Surrogate-model predictions

{"compound": "4H-SiC", "space_group": "#186", "system": "Be-on-C substitution complexed with a vanadium-on-Si substitution", "method": "ML-estimated HSE", "remark": "shallow levels aren't counted", "donor level (0/+1) above Ev [eV]": 0.44}
{"compound": "YOF", "space_group": "#166", "system": "As interstitial migration, rhombohedral, q = +3", "method": "surrogate HSE", "migration barrier [eV]": 1.83}
{"compound": "wurtzite AlN", "space_group": "P63mc", "system": "W on Al's site next to interstitial Cl", "method": "surrogate HSE", "remark": "shallow levels aren't counted", "acceptor level (-1/0) above Ev [eV]": 4.41}
{"compound": "bromellite (BeO)", "system": "Cu_Be–Na_i complex", "method": "ML-HSE", "remark": "shallow levels aren't counted", "double donor level (+1/+2) above Ev [eV]": 0.35}
{"compound": "beta-Ga2O3", "space_group": "C2/m", "system": "Mo on Ga's site next to Zr on Ga's site", "method": "surrogate HSE", "complex binding energy (positive means attraction) for neutral defects [eV]": 0.08}
{"compound": "diamond cubic Si", "space_group": "Fd-3m", "system": "Be on Si's site next to interstitial O", "method": "estimated HSE", "complex binding energy (positive means attraction) for neutral defects [eV]": 0.7}
{"compound": "α-quartz SiO2", "system": "Hf_Si–Re_Si complex", "method": "estimated HSE", "remark": "shallow levels aren't counted", "acceptor level (-1/0) above Ev [eV]": 5.95}
{"compound": "Al2O3", "space_group": "C2/m", "system": "Nb migration by the vacancy mechanism, θ-phase, on Al's site, paired with a vacancy of Al, charge -1", "method": "estimated r²SCAN", "migration barrier [eV]": 2.83}
{"compound": "GaN", "system": "Li_Ga–N_i complex", "method": "ML-predicted HSE", "remark": "shallow levels aren't counted", "double donor level (+1/+2) above Ev [eV]": 0.57}
{"compound": "CaF2", "space_group": "#225", "system": "Pd interstitial migration, fluorite-type, q = +1", "method": "estimated HSE", "migration barrier [eV]": 1.71}
{"compound": "Au", "system": "V_Au-mediated Nb_Au diffusion", "method": "ML-predicted r²SCAN", "migration barrier [eV]": 0.92}
{"compound": "ZnSe", "system": "F_Se–Hf_Zn complex", "method": "ML-predicted HSE", "complex binding energy (positive means attraction) for F_Se (q = -1) + Hf_Zn (q = 0) → (F_Se–Hf_Zn) (q = -1) [eV]": 1.24}
{"compound": "In2O3", "space_group": "Ia-3", "system": "P migration by the interstitial mechanism, bixbyite, charge +3", "method": "ML-predicted r²SCAN", "migration barrier [eV]": 1.57}
{"compound": "cubic Sc2O3", "system": "Br_O–Ca_Sc complex", "method": "ML-predicted HSE", "complex binding energy (positive means attraction) for Br_O (q = +1) + Ca_Sc (q = -1) → (Br_O–Ca_Sc) (q = 0) [eV]": 0.53}
{"compound": "wurtzite ZnO", "space_group": "P63mc", "system": "S on O's site next to Y on Zn's site", "method": "ML-HSE", "complex binding energy (positive means attraction) for S_O (q = 0) + Y_Zn (q = +1) → (S_O–Y_Zn) (q = +1) [eV]": -0.18}
{"compound": "sinoite (Si2N2O)", "system": "Ni_Si–W_Si complex", "method": "estimated HSE", "complex binding energy (positive means attraction) for neutral defects [eV]": 4.08}